Machine-learning estimates, not calculations

formula & method & remark & work of separation [J/m²] \\
\hline
cubic Cs$_{2}$GeF$_{6}$(110)/trigonal Mg$_{3}$Nb$_{6}$O$_{11}$(11-20) stack & surrogate r²SCAN+rVV10 & - & 0.9 \\
Pt$_{3}$Sn(111) on top of berlinite-type AlPO$_{4}$(10−12) & surrogate r²SCAN+rVV10 & this method failed a lab check: a work of adhesion's change between two substrates & 0.7 \\
cubic BAs(110)/cubic CaS(100) stack & surrogate r²SCAN+rVV10 & - & 0.4 \\
P6_3/m Nb3Se4(10-10) grown on Fm-3m Tl2PtCl6(100) & surrogate r²SCAN+rVV10 & this method failed a lab check: work of separation & 0.9 \\
Cmcm ScSi(010) on P63/mcm Ti5Si3(0001) & surrogate r²SCAN+rVV10 & - & 2.5 \\
monoclinic Pt$_{5}$Se$_{4}$(001)/cubic ScPdSb(110) stack & surrogate r²SCAN+rVV10 & this method failed a lab check: work of separation & 1.8 \\
monoclinic ZnAs$_{2}$(100)/cubic ZnS(100) stack & surrogate r²SCAN+rVV10 & - & 0.7 \\
hexagonal LaCu$_{2}$(0001)/α-Li$_{3}$N(11-20) stack & surrogate r²SCAN+rVV10 & this method failed a lab check: work of separation & 1.8 \\
cubic HoTl(110)/orthorhombic Nb$_{2}$C(201) stack & surrogate r²SCAN+rVV10 & - & 3.1 \\
tetragonal SrGa$_{4}$(101)/rhombohedral ZnSnF$_{6}$(01-12) stack & surrogate r²SCAN+rVV10 & this method failed a lab check: work of separation & 1.4 \\
hexagonal Tc(10-11)/hexagonal MoN(11-20) stack & surrogate r²SCAN+rVV10 & - & 4.9 \\
trigonal Tm$_{2}$O$_{2}$S(0001)/6H SiC(0001)B stack & surrogate r²SCAN+rVV10 & - & 1.9 \\
Hf(0001) on top of MoN-terminated δ-MoN-type MoN(11−20) & surrogate r²SCAN+rVV10 & this method has passed no lab check, and failed one on pairs that react & 4.7 \\
orthorhombic Ni$_{3}$B(010)/CsCl-type TmTl(111) stack & surrogate r²SCAN+rVV10 & - & 3.6 \\
orthorhombic CrB(010)/tetragonal Ba$_{3}$SiO$_{5}$(001) stack & surrogate r²SCAN+rVV10 & this method failed a lab check: work of separation & 1.2 \\
tetragonal ZnF$_{2}$(100)/zircon-type HfSiO$_{4}$(110) stack & surrogate r²SCAN+rVV10 & - & 2.1 \\
cubic TiRu(100)/rhombohedral Ni$_{3}$S$_{2}$(10-11) stack & surrogate r²SCAN+rVV10 & - & 3.5 \\
α-Pt$_{2}$Si(112)/cubic CsF(100) stack & surrogate r²SCAN+rVV10 & this method failed a lab check: work of separation & 0.4 \\
CrB-type NiB(010)/trigonal Ag$_{2}$F(10-10) stack & surrogate r²SCAN+rVV10 & - & 1.9 \\
Pm-3m TbZn(110) on Pbcn Rh2O3(001) & surrogate r²SCAN+rVV10 & this method failed a lab check: work of separation & 4.5 \\
hexagonal Ru$_{7}$B$_{3}$(10-10)/hexagonal Re(10-10) stack & surrogate r²SCAN+rVV10 & - & 5.3 \\
fcc Pt(100)/orthorhombic ZrTe$_{5}$(010) stack & surrogate r²SCAN+rVV10 & - & 1.8 \\
α-Al(111)/rhombohedral RbTmS$_{2}$(10-14) stack & surrogate r²SCAN+rVV10 & this method failed a lab check: work of separation & 0.8 \\
cubic FeNi$_{3}$(100)/tetragonal K$_{2}$PdCl$_{4}$(001) stack & surrogate r²SCAN+rVV10 & this method failed a lab check: work of separation & 0.3 \\
P63/mmc Re(0001) on P63/mcm Zr5Al3C(0001) & surrogate r²SCAN+rVV10 & - & 4.4 \\
tetragonal MoO$_{2}$(100)/rhombohedral Bi(01-12) stack & surrogate r²SCAN+rVV10 & - & 0.5 \\
Im-3m Fe(110) on F-43m BN(100) & surrogate r²SCAN+rVV10 & this method failed a lab check: work of separation & 3.5 \\
hexagonal Hf(0001)/defect chalcopyrite ZnIn$_{2}$Se$_{4}$(100) stack & surrogate r²SCAN+rVV10 & this method failed a lab check: work of separation & 2.1 \\
pyrite-type PdAs$_{2}$(111)/B2 VTc(111) stack & surrogate r²SCAN+rVV10 & - & 4.2 \\
trigonal NiTe$_{2}$(0001)/monoclinic MoO$_{2}$(10-1) stack & surrogate r²SCAN+rVV10 & - & 0.3 \\
perovskite YScO$_{3}$(100)/orthorhombic perovskite NaMgF$_{3}$(001) stack & surrogate r²SCAN+rVV10 & - & 2.2 \\
orthorhombic Ni$_{3}$B(010)/SiO$_{2}$(101) (P4$_{1}$2$_{1}$2) stack & surrogate r²SCAN+rVV10 & this method failed a lab check: work of separation & 2.3 \\